Machine-learning estimates for possibly hypothetical materials:

crystal, space group, system, theory, remark, result
"SrSn₀.₅Zr₀.₅O₃/LaScO₃, (001) orientation, at the in-plane lattice constant of AgNbO₃", -, -, an ML model of a dielectric-dependent hybrid+SOC, this method failed a lab check, valence band lineup (SrZr₀.₅Sn₀.₅O₃ measured from LaScO₃) -0.77 eV
Pmmn RuB2(110) on Fm-3m Sn(100), -, -, ML-r2SCAN+rVV10, this method failed a lab check, work of separation per unit area 1.89 J m-2
(211)-oriented Sr₂Mg₂Sn surface, "P4/mbm, #127", -, ML-DFT (r2SCAN), -, surface energy γ 0.57 J m-2
ZnNi₂Tl, "Fm3̄m, #225", -, "ML-r2SCAN, quasi-harmonic to first order", -, mean linear thermal expansion coefficient at 300 K from r2SCAN 20.8 ppm/°C
K5GeAs3, Pnma, -, ML-r2SCAN+rVV10, -, valence-band hole effective mass 2.68 mₑ
(101)-oriented Mg₃Fe₂O₅ surface, "Immm, #71", from the bulk band edges, ML-r2SCAN+U, -, ionisation energy 3.54 eV
HfY electrode on amorphous Al₂O₃, -, -, ML-DFT (r2SCAN), a learned potential made the glass; this method failed a lab check, effective workfunction Φ_eff 3.42 eV
ordered AgGa₀.₅Al₀.₅Se₂, "I4̄, #82", Ni dopant on a Ga site, ML-r2SCAN+rVV10 with HSE06 band edges, further charges may be stable, ε(0/−) − Ev 0.78 eV
"GeS₂(001) (P2₁/c) on CuInSe₂(110) (I4̄2d), fit 2", -, -, ML-r2SCAN+rVV10 with HSE06 band edges, -, valence band lineup (GeS₂ measured from CuInSe₂) -1.92 eV
CoNi₆Rh, "P4/mmm, #123", -, ML-DFT (r2SCAN), -, shear modulus of elasticity 103 GPa
Ba3Al on amorphous Al2O3 with 2 O/nm² between them, -, -, ML-DFT (r2SCAN), a learned potential made the glass, work of separation W_sep without relaxation 2.42 J m-2
Ca₂Zr₆O₇, "Fm3̄m, #225", -, ML-DFT (PBEsol), -, estimated energy band gap 0.00 eV